ML estimates for real and hypothetical materials (not first-principles results):

Calculations on SiTe2(0001)/t-ZrO2(101) with ML-r²SCAN+rVV10 (remark: this method failed a lab check) yield an ideal work of separation of 0.4 J/m^2. With ML-r²SCAN+rVV10, we obtain for Ag2GeO3(010)/FeAs2(010) (remark: this method failed a lab check) an ideal work of separation of 1.5 J/m^2. Calculations on CuInO2(01-12)/CuGaSe2(101), lattice match 2 with ML-r²SCAN+rVV10 (remark: this method failed a lab check) yield an ideal work of separation of 0.7 J/m^2. With ML-r²SCAN+rVV10, we obtain for body-centered cubic W(110)/cubic CdS(110) (remark: this method failed a lab check) an ideal work of separation of 2.2 J/m^2.